These calculated values have been blurred a little, so none is exact.

In the case of a missing Ge atom in α-quartz germanium dioxide (No. 152) (remark: v_Ge(-4) may not be converged; v_Ge can rearrange into a lower defect), the transition level (2-/4-) above E$_{v}$ from approximate HSE is about 4.69 eV.
In this work, the average segregation energy per defect for a Σ3(112) grain boundary in Cu with C in hole 1 and S for its roomy atom and its tight atom taken out at the approximate r2SCAN (Ansatz, relaxing) level is about -0.87 eV.
For Ag migration by the interstitial mechanism in CaF2 (Fm-3m, fluorite-type, charge 0, unpaired electrons: 1), approximate r²SCAN gives the barrier to long-range migration in three dimensions as about 0.9 eV.
For the Σ13(320) boundary of Cu with S segregated to both interstitial position 1 and the spacious substitutional site, the average segregation energy per defect expected from approximate r2SCAN (VASP, on a learned potential's structure, cutoff ev: 450, mesh ang: 32) is about -0.90 eV.
If approximate r²SCAN is used for a Ca–vacancy defect pair ($\mathrm{Ca_{Zr}}$–$\mathrm{V_{O}}$) in monoclinic zirconia, the resulting lowest obtained energy ΔE$_{min}$ at 3.75 Å defect spacing and charge 0, measured from the closest-pair configuration is about 0.89 eV.
Property: double donor level (2+/+) above E$_{v}$; system: Sr on Hf's site next to interstitial Cu in monoclinic HfO2 (P21/c); approximate PBE0 value: 0.7 eV.
Method: approximate PBE0; property: double donor level (2+/+) above E$_{v}$; structure: a Cu–Zn defect pair ($\mathrm{Cu_{Zn}}$–$\mathrm{Zn_{i}}$) in B4 zinc oxide (remark: Cu_Zn–Zn_i(+2) has rearranged away from the named sites); value: about 1.3 eV.
According to approximate HSE, the [0 0 1] migration barrier for Co interstitial migration in α-quartz germanium dioxide (No. 152, q = +2, unpaired electrons: 3) equals 0.25 eV.
If approximate HSE is used for B interstitial migration in wurtzite gallium nitride (No. 186, q = +1), the resulting E$_{m}$ in the (0 0 1) plane is about 1.6 eV.
Here the barrier to long-range migration in three dimensions for C interstitial migration in fcc gold (No. 225) is given by approximate r²SCAN as 0.45 eV.
The value we adopt for the approximate r²SCAN activation energy for diffusion (E$_{a}$) of $\mathrm{V_{W}}$-mediated $\mathrm{Pt_{W}}$ diffusion in bcc tungsten (No. 229) is 4.7 eV.
Here the free energy of solute segregation to grain boundaries for Si in Co at 700 K is given by approximate r²SCAN as -0.5 eV.
Within the approximate r²SCAN approximation, the E$_{m}$ in the (0 0 1) plane for F interstitial migration in tetragonal tin monoxide (No. 129, q = -1) takes the value 0.00 eV.
The approximate r²SCAN prediction for the double acceptor level (-/2-) above E$_{v}$ of Ti on Al's site next to interstitial H in wurtzite AlN (P63mc) is 4.90 eV.
For the activation energy for diffusion (E$_{a}$) of $\mathrm{V_{W}}$-mediated $\mathrm{Ge_{W}}$ diffusion in bcc tungsten (No. 229), approximate r²SCAN yields 4.9 eV.
